formula, space group, functional, remark, highest Γ-point phonon frequency [cm^-1]
WCo7, P-6m2, ML-r2SCAN, without LO-TO splitting, 286
Ba2Cu3VS6, C2/c, ML-r2SCAN, without LO-TO splitting, 477
BeMg2Sn2O7, I4/mmm, ML-r2SCAN, without LO-TO splitting, 853
LiSbO3, R-3, ML-r2SCANh, without LO-TO splitting, 688